# Learned estimates of DFT results for known or invented materials (not first-principles results)

crystal  symmetry  case  theory  remark  (0/-) acceptor level below the conduction band [eV]
MgTe  R3m  Li dopant on a Mg site (Li_Mg)  ML-HSE06  further charges may be stable  2.71
K3BSe3  P21/m  interstitial B  ML-HSE06  further charges may be stable  0.78
Al4GeO8  C2/m  Ge self-interstitial (Ge_i)  ML-r²SCAN with HSE06 band edges  further charges may be stable  0.89
ZnGaAsS  R3m  vacant Ga site (Va_Ga)  ML-HSE06  further charges may be stable  1.49
BaGaSnH  P3m1  B dopant on a Sn site (B_Sn)  ML-r²SCAN with HSE06 band edges  further charges may be stable  0.66
BaZnSbTe4  C2  Cr dopant on a Ba site (Cr_Ba)  ML-HSE06  further charges may be stable  0.48
LaMg2NbN4  Pmn21  Ga on Nb's site  ML-HSE06  further charges may be stable  2.41
NaAlTe2  I-42d  vacant Na site (Va_Na)  ML-r²SCAN+rVV10 with HSE06 band edges  further charges may be stable  2.67